Task: estimate the ML-r²SCAN+rVV10 result for HgZn2Te2Br2 (P-4m2).
Answer: compression modulus 29.1 GPa

Q: What does ML-r²SCAN+rVV10 give for SrNi3O4 (P2/c)?
A: The compression modulus is 145 GPa.

Task: estimate the ML-DFT (r2SCAN) result for Y9Ni3SnPt3 (Imma).
Answer: compression modulus 78 GPa

Q: What does ML-DFT (r2SCAN) give for LiPtIn (P-6m2)?
A: The compression modulus is 94 GPa.

Task: estimate the ML-r²SCAN+rVV10 result for Mg2InCuHg (P63/m).
Answer: compression modulus 64 GPa

Q: What does ML-DFT (r2SCAN) give for RbGdPdO3 (C2/m)?
A: The compression modulus is 83 GPa.

Q: What does ML-DFT (r2SCAN) give for Mg4P6N12S (I-43m)?
A: The compression modulus is 150 GPa.

Task: estimate the ML-DFT (r2SCAN) result for Sr2Sn3O8 (C2/m).
Answer: compression modulus 116 GPa

Q: What does ML-DFT (r2SCAN) give for Sr3Ge5 (Cmcm)?
A: The compression modulus is 46.0 GPa.

Task: estimate the ML-r²SCAN+rVV10 result for CsRaSiO11 (Cmm2).
Answer: compression modulus 28.9 GPa

Task: estimate the ML-DFT (r2SCAN) result for LaScP2O8 (C2).
Answer: compression modulus 101 GPa

Q: What does ML-DFT (r2SCAN) give for InGa5N4 (Cm)?
A: The compression modulus is 130 GPa.

Task: estimate the ML-DFT (r2SCAN) result for SrRhZn3 (P4/nmm).
Answer: compression modulus 65 GPa

Q: What does ML-DFT (r2SCAN) give for Zr3Ni6Si5 (Pmmn)?
A: The compression modulus is 188 GPa.

Q: What does ML-DFT (r2SCAN) give for Mg3Sc4O8 (R-3m)?
A: The compression modulus is 165 GPa.

Q: What does ML-DFT (r2SCAN) give for Nd2Mn3Cu9As7 (P-6)?
A: The compression modulus is 104 GPa.

Q: What does ML-r²SCAN+rVV10 give for K2SrNpSe4 (P-1)?
A: The compression modulus is 33.0 GPa.

Q: What does ML-DFT (r2SCAN) give for Cr3BeSiB4 (Pma2)?
A: The compression modulus is 236 GPa.

Q: What does ML-DFT (PBEsol) give for Ba5Sb2O2 (C2/m)?
A: The compression modulus is 32.0 GPa.

Task: estimate the ML-r²SCAN+rVV10 result for SrNiSn4 (Cmcm).
Answer: compression modulus 59 GPa

Q: What does ML-DFT (r2SCAN) give for La2Fe5AgCN3 (P4/mmm)?
A: The compression modulus is 140 GPa.

Task: estimate the ML-DFT-LDA result for CrGe2 (C2/m).
Answer: compression modulus 153 GPa

Q: What does ML-DFT (r2SCAN) give for CuRh4Au6 (P-31m)?
A: The compression modulus is 183 GPa.

Q: What does ML-DFT (r2SCAN) give for AgZn4Ga (C2/m)?
A: The compression modulus is 82 GPa.

Q: What does ML-r²SCAN+U give for Ba2La2MnW2O12 (R-3m)?
A: The compression modulus is 131 GPa.

Q: What does ML-DFT (r2SCAN) give for MgIn3 (I4/mmm)?
A: The compression modulus is 44.4 GPa.

Q: What does ML-r²SCAN+rVV10 give for BaSeTe3 (P212121)?
A: The compression modulus is 26.2 GPa.

Task: estimate the ML-DFT (r2SCAN) result for SrHfMn2GaGe4 (P1).
Answer: compression modulus 70 GPa

Q: What does ML-DFT (r2SCAN) give for SrHgAl (Imm2)?
A: The compression modulus is 46.0 GPa.

Q: What does ML-DFT (r2SCAN) give for La2AlCu7 (P-4m2)?
A: The compression modulus is 92 GPa.

Task: estimate the ML-DFT (r2SCAN) result for Fe2MoO6 (Aea2).
Answer: compression modulus 89 GPa

Q: What does ML-r²SCAN+rVV10 give for BiAlSb (Pnma)?
A: The compression modulus is 32.7 GPa.